Machine-learning estimates, not calculations

compound; theory; remark; work of separation [J/m²]
HfRu(110) (Pm-3m) deposited on CuI(10-10) (P6_3mc); ML-predicted r2SCAN+rVV10; this method failed a lab check: work of separation; 1.7
Im-3m Li(110) on Ia-3 Dy2O3(110); ML-predicted r2SCAN+rVV10; this method failed a lab check: work of separation; 1.5
Au(100) (Fm-3m) deposited on Ca3SnO(100) (Pm-3m); ML-predicted r2SCAN+rVV10; this method failed a lab check: work of separation; 1.4
Pbcn V2C(010) on P6/mmm TaB2(0001); ML-predicted r2SCAN+rVV10; -; 5.1
ZnSe(110) (F-43m) deposited on Ge(111) (Fd-3m); ML-predicted r2SCAN+rVV10; -; 0.9
Cu3Au(111) (Pm-3m) deposited on Na2S(111) (Fm-3m); ML-predicted r2SCAN+rVV10; this method failed a lab check: work of separation; 0.6
NbN(10-10) (P-6m2) deposited on Mo(100) (Im-3m); ML-predicted r2SCAN+rVV10; -; 3.6
LaPO4(001)–Ga(010) interface; ML-predicted r2SCAN+rVV10; this method failed a lab check: a work of adhesion's change between two substrates; 0.6